According to ML-r2SCAN+rVV10, a film of NiAl(110) on C-ended Ti3AlC(001) (remark: this method failed a lab check) has a work of separation (WoS) of 3.04 J/m^2.
According to ML-r2SCAN+rVV10, Al0.53Hf0.28Sn0.11Sc0.08O1.7 glass (remark: a learned potential made the glass) has a mass density ρ_m of 5.80 g/cm^3.
At the ML-r²SCAN level, Nd2AlAu (Pmc21) shows a formation energy of -0.64 eV/atom.
At the ML-r2SCAN on a learned potential's paths level, interstitial Ni diffusion in L12 CuNi3 (path: the easiest) shows a migration barrier of 0.19 eV.
At the ML-r²SCAN level, Ga8Fe2Ni14Ir7Rh (10-1) (Cm) shows a work function of 4.68 eV.
According to ML-r²SCAN, a neutral Ca vacancy in CaPtIn5 (P4/mmm) (Ca-rich) has a formation energy E_f of 2.07 eV.
According to ML-r²SCAN, Ga3Co2Pd18Pt (P4/mmm) has a formation energy of -0.22 eV/atom.
At the ML-r²SCAN level, CdMn3O4 (Pmn21) (remark: without LO-TO splitting) shows an ω_max(Γ) of 525 cm^-1.
At the ML-HSE06+D3 level, ZnBe3Se4 (P3m1) shows an estimated band-gap energy of 3.28 eV.
At the ML-HSE06+SOC level, the GaAs1−xPx (x = 0.375)/ZnSe heterojunction on a (001) GaAs substrate (remark: this method failed a lab check) shows a ΔE_c (ZnSe relative to GaAs0.625P0.375) of -0.10 eV.
At the ML-r2SCAN+U+rVV10 level, Sr6Ca9Zn3Co5Pb2O30 (P-1) shows a CBM effective mass of 2.41 m_e.
At the ML-HSE06+SOC level, Al0.375Ga0.625Sb/In0.375Ga0.625Sb on GaSb(001) (remark: this method failed a lab check) shows a ΔE_v (Al0.375Ga0.625Sb relative to In0.375Ga0.625Sb) of -0.29 eV.
According to ML-DD-RSH-CAM, Hf on Tm's site in RbTmO2 (R-3m) (remark: further charges may be stable; 4f levels left out) has a donor level (0/+) above E_v of 6.41 eV.
According to ML-r2SCAN with HSE06 band edges, vanadium substituting for Bi in AgBiO2 (R-3m) (remark: further charges may be stable) has an acceptor ionization energy (−/0) of 1.79 eV.
According to ML-HSE06+SOC, In0.875Ga0.125As/AlAs0.0625Sb0.9375 on GaSb(001) (remark: this method failed a lab check) has a ΔE_v (In0.875Ga0.125As relative to AlAs0.0625Sb0.9375) of -0.11 eV.
At the ML-r²SCAN level, BaSc6Ga3Sn2O3 (10-11) (R-3m) shows a work function of 3.10 eV.